Surrogate-model predictions

alpha-gallium(III) nitride, carbon-on-nitrogen substitution next to fluorine in an interstitial position (C_{N}–F_{i}) by surrogate HSE06 hybrid DFT → binding energy (C_{N} (q = 0) + F_{i} (q = 0) ⇌ (C_{N}–F_{i}) (q = 0), > 0 is attractive) 1.78 eV
cubic scandia (space group Ia-3), iron-on-scandium substitution next to a germanium-on-scandium substitution (Fe_{Sc}–Ge_{Sc}) by ML-HSE06 hybrid DFT → binding energy (Fe_{Sc} (q = -2) + Ge_{Sc} (q = -1) ⇌ (Fe_{Sc}–Ge_{Sc}) (q = -3), > 0 is attractive) -0.07 eV
hexagonal lanthana, tin-on-lanthanum substitution next to iron in an interstitial position (Sn_{La}–Fe_{i}) by ML-estimated HSE06 hybrid DFT → binding energy (Sn_{La} (q = +1) + Fe_{i} (q = +3) ⇌ (Sn_{La}–Fe_{i}) (q = +4), > 0 is attractive) 0.24 eV
4H-SiC (space group P63mc), Al on Si's site next to interstitial N by ML-predicted HSE06 hybrid DFT → binding energy (Al_{Si} (q = 0) + N_{i} (q = +2) ⇌ (Al_{Si}–N_{i}) (q = +2), > 0 is attractive) 1.42 eV
alpha-quartz silicon dioxide, antimony-on-silicon substitution next to lithium in an interstitial position (Sb_{Si}–Li_{i}) by ML-HSE06 hybrid DFT → binding energy (neutral pair from neutral constituents, > 0 is attractive) 4.45 eV
hafnia (HfO2) (space group Pca21), lanthanum-on-hafnium substitution next to fluorine in an interstitial position (La_{Hf}–F_{i}) by estimated HSE06 hybrid DFT → binding energy (neutral pair from neutral constituents, > 0 is attractive) 1.44 eV
rhombohedral LaAlO3 (space group R-3c), Si on Al's site next to Zr on Al's site by ML-estimated HSE06 hybrid DFT → binding energy (Fermi energy at the conduction band edge, > 0 is attractive) -0.02 eV
h-boron nitride, substitutional Cu impurity at the B site complexed with a substitutional Nb impurity at the B site by ML-HSE06 hybrid DFT → binding energy (Cu_{B} (q = 0) + Nb_{B} (q = +2) ⇌ (Cu_{B}–Nb_{B}) (q = +2), > 0 is attractive) 1.29 eV
bixbyite indium(III) oxide, boron-on-indium substitution next to a chlorine-on-oxygen substitution (B_{In}–Cl_{O}) by ML-HSE06 hybrid DFT → binding energy (B_{In} (q = 0) + Cl_{O} (q = +1) ⇌ (B_{In}–Cl_{O}) (q = +1), > 0 is attractive) 0.91 eV
2H-aluminum nitride, cadmium-on-aluminum substitution next to lithium in an interstitial position (Cd_{Al}–Li_{i}) by surrogate HSE06 hybrid DFT → binding energy (neutral pair from neutral constituents, > 0 is attractive) 5.51 eV
diamond (carbon), carbon interstitial next to nitrogen in an interstitial position (C_{i}–N_{i}) by ML-predicted HSE06 hybrid DFT → binding energy (C_{i} (q = 0) + N_{i} (q = -1) ⇌ (C_{i}–N_{i}) (q = -1), > 0 is attractive) 4.53 eV
zinc-blende Si0.5Ge0.5, oxygen-on-silicon substitution next to a tin-on-silicon substitution (O_{Si}–Sn_{Si}), atomically ordered alloy by estimated HSE06 hybrid DFT → binding energy (O_{Si} (q = -2) + Sn_{Si} (q = 0) ⇌ (O_{Si}–Sn_{Si}) (q = -2), > 0 is attractive) 0.37 eV
HfSiO4 (space group I41/amd), Zn on Si's site next to Zr on Si's site by surrogate HSE06 hybrid DFT → binding energy (Zn_{Si} (q = -1) + Zr_{Si} (q = 0) ⇌ (Zn_{Si}–Zr_{Si}) (q = -1), > 0 is attractive) 0.2 eV
zinc-blende GaP (space group F-43m), Si on Ga's site next to interstitial Mn by estimated HSE06 hybrid DFT → binding energy (neutral pair from neutral constituents, > 0 is attractive) 0.6 eV
rock-salt magnesia, fluorine-on-oxygen substitution next to nitrogen in an interstitial position (F_{O}–N_{i}) by ML-HSE06 hybrid DFT → binding energy (neutral pair from neutral constituents, > 0 is attractive) 4.44 eV